Estimated by a model fitted to DFT

compound & theory & remark & interfacial work of separation [J m⁻²] \\
\hline
hexagonal WN(10-10)/cubic ZrO2(110) interface & ML-estimated r2SCAN+rVV10 & this method failed a lab check: work of separation & 0.84 \\
hexagonal MgB2(10-10)/cubic MgS(100) interface & ML-estimated r2SCAN+rVV10 & this method failed a lab check: work of separation & 1.05 \\
SnSe(010) [Cmcm]/hexagonal WS2(0001) interface & ML-estimated r2SCAN+rVV10 & - & 0.4 \\
Pm-3n Nb3Sn(110) on Cmcm SrSn(010) & ML-estimated r2SCAN+rVV10 & - & 1.57 \\
tetragonal MoSi2(110)/cubic Pd13Te3(111) interface & ML-estimated r2SCAN+rVV10 & - & 3.53 \\
P63/mmc PtSn(10-10) on P-1 Nb2Se9(001) & ML-estimated r2SCAN+rVV10 & this method failed a lab check: work of separation & 0.51 \\
L21 Co2FeAl(110)/rock-salt NaI(110) interface & ML-estimated r2SCAN+rVV10 & this method failed a lab check: work of separation & 0.58 \\
tetragonal NbP(101)/rhombohedral RbLuO2(10-14) interface & ML-estimated r2SCAN+rVV10 & this method failed a lab check: work of separation & 0.71 \\
Pm-3m Ni3Si(110) on R-3c GaF3(10-14) & ML-estimated r2SCAN+rVV10 & this method failed a lab check: work of separation & 1.32 \\
orthorhombic TiGe2(010)/tetragonal Ta3B2(110) interface & ML-estimated r2SCAN+rVV10 & - & 4.01 \\
orthorhombic Sr2Sn(001)/tetragonal Th2N2Te(102) interface & ML-estimated r2SCAN+rVV10 & - & 0.8 \\
WC-type MoP(10-10)/cubic Hg3S2Cl2(100) interface & ML-estimated r2SCAN+rVV10 & this method failed a lab check: work of separation & 0.99 \\
P63/mmc Zr(10-10) on Pnma ZrPtGe(001) & ML-estimated r2SCAN+rVV10 & - & 3.87 \\
SiC(111)B [F-43m]/trigonal SrMg2N2(0001) interface & ML-estimated r2SCAN+rVV10 & - & 2.75 \\
Fm-3m PbSe(110) on I4/mmm Sr4P2O(110) & ML-estimated r2SCAN+rVV10 & - & 0.81 \\
tetragonal YB4(100)/cubic Mg2Sn(111) interface & ML-estimated r2SCAN+rVV10 & this method failed a lab check: work of separation & 1.64 \\
F-43m CuCl(100) on Pnma Sb2S3(100) & ML-estimated r2SCAN+rVV10 & - & 0.45 \\
rutile RuO2(100)/cubic ZrO2(110) interface & ML-estimated r2SCAN+rVV10 & this method failed a lab check: work of separation & 1.49 \\
orthorhombic ScAlO3(001)/rhombohedral RhF3(01-12) interface & ML-estimated r2SCAN+rVV10 & - & 2.16 \\
NaCl-type ThGe(100)/tetragonal InGaAs2(100) [zincblende (110)] interface & ML-estimated r2SCAN+rVV10 & this method failed a lab check: work of separation & 1.13 \\
WC-type ZrTe(11-20)/cubic Ir(111) interface & ML-estimated r2SCAN+rVV10 & - & 3.07 \\
cubic CoSi(100)/trigonal Hf2N2S(0001) interface & ML-estimated r2SCAN+rVV10 & this method failed a lab check: work of separation & 1.97 \\
oP10-CrB4(101)/rhombohedral LiPb(10-11) interface & ML-estimated r2SCAN+rVV10 & - & 1.67 \\
tetragonal CrO2(110)/hexagonal NaO(10-10) interface & ML-estimated r2SCAN+rVV10 & this method failed a lab check: work of separation & 1.95 \\